Machine-learning estimates, not calculations

When Sr(10$\bar{1}$1) on BeAl$_2$O$_4$(100) is calculated with surrogate r²SCAN+rVV10 (remark: this method failed a lab check: work of separation), the work of separation is 2.1 J/m². We ran surrogate r²SCAN+rVV10 on Fm-3m Pt(111) on Pn-3m Cu2O(110) (remark: this method failed a lab check: work of separation) and found that its work of separation is 2.3 J/m². We ran surrogate r²SCAN+rVV10 on Rh(001) in contact with B$_2$O$_3$(01$\bar{1}$1) (remark: this method failed a lab check: a work of adhesion's change between two substrates) and found that its work of separation is 0.5 J/m². We ran surrogate r²SCAN+rVV10 on hexagonal BN(0001) on Mg$_4$Nb$_2$O$_9$(0001) and found that its work of separation is 0.5 J/m². We ran surrogate r²SCAN+rVV10 on ZrSi$_2$(001) on Si$_2$N$_2$O(100) (remark: this method failed a lab check: work of separation) and found that its work of separation is 2.6 J/m². We ran surrogate r²SCAN+rVV10 on Pm-3m TiRe(111) on P6/mmm AlB2(10-11) and found that its work of separation is 4.4 J/m². We ran surrogate r²SCAN+rVV10 on I4/mmm MoSi2(001) on Pm-3m Na3OCl(110) (remark: this method failed a lab check: work of separation) and found that its work of separation is 0.7 J/m². When Ta(110) on cubic GaN(100) is calculated with surrogate r²SCAN+rVV10 (remark: this method failed a lab check: work of separation), the work of separation is 5.4 J/m². We ran surrogate r²SCAN+rVV10 on Pm-3m TiRe(111) on Fm-3m HgF2(111) (remark: this method failed a lab check: work of separation) and found that its work of separation is 4.6 J/m². We ran surrogate r²SCAN+rVV10 on LaMg$_3$(110) on K$_2$Se$_3$(010) (remark: this method failed a lab check: work of separation) and found that its work of separation is 2.4 J/m². When Pt(110) on PtGe$_2$(110) is calculated with surrogate r²SCAN+rVV10, the work of separation is 3.7 J/m². We ran surrogate r²SCAN+rVV10 on Mg(0001) in contact with C49-structured TiSi$_2$(001) (remark: this method has passed no lab check, and failed one on pairs that react) and found that its work of separation is 1.8 J/m². We ran surrogate r²SCAN+rVV10 on Ti$_3$Se$_4$(10$\bar{1}$0) on DyNiSb(110) (remark: this method failed a lab check: work of separation) and found that its work of separation is 1.4 J/m². We ran surrogate r²SCAN+rVV10 on hexagonal Co(0001) on BaS(100) (remark: this method failed a lab check: work of separation) and found that its work of separation is 1 J/m². When A15 W(100) on MnAs(10$\bar{1}$1) is calculated with surrogate r²SCAN+rVV10, the work of separation is 3.6 J/m². We ran surrogate r²SCAN+rVV10 on Fm-3m Cu(110) on P6/mmm YCu5(0001) and found that its work of separation is 3.3 J/m².